Estimated by a model fitted to DFT

[surrogate HSE06] tetragonal rutile SnO2, Mg replacing a Sn atom beside Fe replacing a Sn atom (remark: shallow levels aren't counted): ε(+2/+1) above the valence band maximum = 0.14 eV
[ML-HSE06] monoclinic HfO2, Ta_Hf substitution next to an extra, interstitial Cu atom (remark: shallow levels aren't counted): ε(+2/+1) referenced to the valence band edge = 4.17 eV
[surrogate HSE06] diamond-cubic Ge (space group Fd-3m), vacancy of Ge next to interstitial K (remark: shallow levels aren't counted): transition level above valence band (-2/-3) = 0.5 eV
[ML-predicted HSE06] c-Si, Pd on Si's site next to Pd on Si's site (remark: shallow levels aren't counted): 0/-1 thermodynamic level (from VBM) = 0.88 eV
[ML-HSE06] sapphire (Al2O3), Be substituting for Al paired with Ta replacing an Al atom (remark: shallow levels aren't counted): thermodynamic +2/+1 level above the valence band = 0.29 eV
[ML-HSE06] α-GaN, La on Ga's site next to Sc on Ga's site (remark: shallow levels aren't counted): (+1/0) level measured from the valence band maximum = 0.23 eV
[ML-estimated HSE06] 2H-MoS2 (space group P63/mmc), Na_Mo-Ti_Mo pair (remark: shallow levels aren't counted): 0/-1 level relative to the VBM = 0.02 eV
[surrogate HSE06] zinc-blende GaAs, Hf on Ga's site next to Se on As's site (remark: shallow levels aren't counted): E(+2/0) − E_VBM = 1.11 eV
[ML-predicted HSE06] diamond, K interstitial beside an extra, interstitial C atom (remark: shallow levels aren't counted): E(0/-1) − E_VBM = 3.58 eV
[ML-HSE06] rutile GeO2, La substituting for Ge paired with La at a Ge site (remark: shallow levels aren't counted): thermodynamic +2/+1 level above the valence band = 0.32 eV
[ML-predicted HSE06] monoclinic ZrO2, nearest-neighbor pair of a C interstitial and a missing O atom (remark: shallow levels aren't counted): energy of the -1/-2 transition above the valence band top = 4.86 eV
[ML-predicted HSE06] hafnon, HfSiO4, Zr on Hf's site next to interstitial Cu (remark: shallow levels aren't counted): (+2/+1) level measured from the valence band maximum = 2.25 eV
[ML-estimated HSE06] alpha-quartz SiO2 (space group P3221), complex of a missing oxygen atom and a lithium interstitial (remark: shallow levels aren't counted): location of ε(+3/+1) above the valence band edge = 1.69 eV
[surrogate HSE06] cubic Sc2O3 (space group Ia-3), Al_Sc-Re_Sc pair (remark: shallow levels aren't counted): +1/0 thermodynamic level (from VBM) = 4.24 eV
[surrogate HSE06] hexagonal La2O3, N interstitial and an extra Co atom between lattice sites side by side (remark: shallow levels aren't counted): +3/+2 level, VBM-referenced = 2.08 eV
[ML-HSE06] HfZrO4 (space group Pc), nearest-neighbour configuration of Zr at a site normally held by Hf and Mg occupying one Zr site, an ordered alloy (remark: shallow levels aren't counted): 0/-2 ionization level above the VBM = 1.14 eV
[ML-estimated HSE06] bulk 2H-WSe2, extra Cl atom between lattice sites with Sr on the W sublattice as its nearest neighbour (remark: shallow levels aren't counted): transition level above valence band (-2/-3) = 1.42 eV
[estimated HSE06] zinc-blende InP, substitutional Cd on the In site as a nearest neighbour of Ti substituting for In (remark: shallow levels aren't counted): energy of the 0/-1 transition above the valence band top = 1.33 eV
[estimated HSE06] cubic BN, Na on B's site next to a vacancy of B (remark: shallow levels aren't counted): -1/-2 charge-state transition energy above the VBM = 2.47 eV
[ML-estimated HSE06] wurtzite AlN, Ti replacing an Al atom beside Cl in place of one N atom (remark: shallow levels aren't counted): 0/-1 thermodynamic level (from VBM) = 5.34 eV
[ML-HSE06] zinc-blende AlAs (space group F-43m), As_Al substitution paired with a vacant Al site (remark: shallow levels aren't counted): energy of the 0/-1 transition above the valence band top = 0.83 eV
[ML-predicted HSE06] bixbyite In2O3, C_In-Ge_In complex (remark: shallow levels aren't counted): thermodynamic charge transition level (+2/+1) from the valence band = 2.58 eV
[ML-HSE06] sinoite (Si2N2O), In in place of one Si atom next to a vacant N site (remark: shallow levels aren't counted): (-1/-2) level measured from the valence band maximum = 4.73 eV
[ML-estimated HSE06] cuprite Cu2O, complex of substitutional Zn on the Cu sublattice and a Cr_i interstitial (remark: shallow levels aren't counted): +2/+1 ionization level above the VBM = 0.65 eV
[ML-estimated HSE06] zinc-blende SiGe, O on Ge's site next to interstitial Ni, an ordered alloy (remark: shallow levels aren't counted): thermodynamic charge transition level (-1/-2) from the valence band = 1.03 eV
[ML-estimated HSE06] beta-Si3N4 (space group P63/m), Ti_Si-Zr_Si pair (remark: shallow levels aren't counted): E(-1/-2) − E_VBM = 4.7 eV
[ML-HSE06] sphalerite (ZnS), single Zr atom replacing Zn as a nearest neighbour of a single F atom replacing S (remark: shallow levels aren't counted): +3/+1 level relative to the VBM = 1.45 eV
[surrogate HSE06] 4H-SiC, nearest-neighbour configuration of one F atom in place of a host C atom and B substituting for Si (remark: shallow levels aren't counted): ε(+1/0) above the valence band maximum = 1.9 eV
[surrogate HSE06] zinc-blende GaP, Si_Ga-Co_i pair (remark: shallow levels aren't counted): thermodynamic +1/0 level above the valence band = 1.68 eV
[estimated HSE06] MgO (space group Fm-3m), Nb_Mg substitutional defect adjacent to Re occupying one Mg site (remark: shallow levels aren't counted): ε(+1/0) − E_V = 5.05 eV
[ML-predicted HSE06] β-Ga2O3 (space group C2/m), Ca_Ga-Sn_Ga pair (remark: shallow levels aren't counted): transition level for +1/0 relative to the VBM = 0.48 eV
[ML-HSE06] rutile TiO2 (space group P42/mnm), F_O-Se_O complex (remark: shallow levels aren't counted): (+5/+3) level measured from the valence band maximum = 0.77 eV